Estimates for ideal, clean interfaces

{"compound": "cubic CsPbBr3(110)/monoclinic As2Se3(010)", "method": "estimated r2SCAN+rVV10", "work of interfacial separation [J/m2]": 0.25}
{"compound": "monoclinic BiSe2(100)/tetragonal CuInSe2(110)", "method": "estimated r2SCAN+rVV10", "work of interfacial separation [J/m2]": 0.72}
{"compound": "orthorhombic Li2PdO2(001)/hexagonal WSe2(0001)", "method": "estimated r2SCAN+rVV10", "work of interfacial separation [J/m2]": 0.32}
{"compound": "β′-NbRu(110)/TiO2(110) [P4_2/mnm]", "method": "estimated r2SCAN+rVV10", "remark": "this method failed a lab check: work of separation", "work of interfacial separation [J/m2]": 2.67}
{"compound": "CrB-type NiB(111)/tetragonal LaOF(100)", "method": "estimated r2SCAN+rVV10", "remark": "this method failed a lab check: work of separation", "work of interfacial separation [J/m2]": 1.21}
{"compound": "monoclinic NbAs2(20-1)/hexagonal CaIn2P2(0001)", "method": "estimated r2SCAN+rVV10", "remark": "this method failed a lab check: work of separation", "work of interfacial separation [J/m2]": 1.88}
{"compound": "hexagonal C(0001)/cubic V3Si(111)", "method": "estimated r2SCAN+rVV10", "work of interfacial separation [J/m2]": 1.46}
{"compound": "fcc Cu(100)/trigonal MgCl2(0001)", "method": "estimated r2SCAN+rVV10", "remark": "this method failed a lab check: work of separation", "work of interfacial separation [J/m2]": 0.27}
{"compound": "hexagonal Mg(0001)/tetragonal NbP(101)", "method": "estimated r2SCAN+rVV10", "work of interfacial separation [J/m2]": 2.1}
{"compound": "CrB-type TaB(111)/tetragonal CoGa3(100)", "method": "estimated r2SCAN+rVV10", "work of interfacial separation [J/m2]": 3.32}
{"compound": "grossite CaAl4O7(100)/antifluorite Be2C(111)", "method": "estimated r2SCAN+rVV10", "work of interfacial separation [J/m2]": 0.94}
{"compound": "SnSe(010) [Cmcm]/orthorhombic KCuO2(010)", "method": "estimated r2SCAN+rVV10", "work of interfacial separation [J/m2]": 0.23}
{"compound": "rhombohedral Y2C(0001)/trigonal Hf2N2S(01-11)", "method": "estimated r2SCAN+rVV10", "remark": "this method failed a lab check: work of separation", "work of interfacial separation [J/m2]": 1.95}
{"compound": "hexagonal Pd2Si(11-21)/hexagonal Cr2AlC(0001)", "method": "estimated r2SCAN+rVV10", "work of interfacial separation [J/m2]": 4.28}
{"compound": "tetragonal LuVO4(100)/cubic K2PtCl6(111)", "method": "estimated r2SCAN+rVV10", "work of interfacial separation [J/m2]": 0.51}
{"compound": "trigonal BaMg2Bi2(10-11)/tetragonal CuAlS2(101)", "method": "estimated r2SCAN+rVV10", "work of interfacial separation [J/m2]": 0.65}
{"compound": "cubic LaH2(111)/rhombohedral TlBiS2(0001)", "method": "estimated r2SCAN+rVV10", "remark": "this method failed a lab check: work of separation", "work of interfacial separation [J/m2]": 0.67}
{"compound": "Fm-3m Ca(111) on I4/mmm Sr2TiO4(001)", "method": "estimated r2SCAN+rVV10", "remark": "this method failed a lab check: work of separation", "work of interfacial separation [J/m2]": 0.87}
{"compound": "stannite Cu2CdGeTe4(001)/cubic InP(100)", "method": "estimated r2SCAN+rVV10", "work of interfacial separation [J/m2]": 1.12}
{"compound": "Fd-3m LaRu2(100) on F-43m AlP(100)", "method": "estimated r2SCAN+rVV10", "remark": "this method failed a lab check: work of separation", "work of interfacial separation [J/m2]": 3.61}
{"compound": "Pt(111)/ruthenium diboride-type OsB2(210) stack", "method": "estimated r2SCAN+rVV10", "remark": "this method has passed no lab check, and failed one on pairs that react", "work of separation (WoS) [J/m2]": 3.92}
{"compound": "fcc Cu(110)/cubic BN(100)", "method": "estimated r2SCAN+rVV10", "remark": "this method failed a lab check: work of separation", "work of interfacial separation [J/m2]": 2.79}
{"compound": "P4/mmm PdHg(111) on Fm-3m Cu(111)", "method": "estimated r2SCAN+rVV10", "work of interfacial separation [J/m2]": 2.61}
{"compound": "hexagonal Nb2AlC(0001)/cubic YPt3(111)", "method": "estimated r2SCAN+rVV10", "work of interfacial separation [J/m2]": 4.47}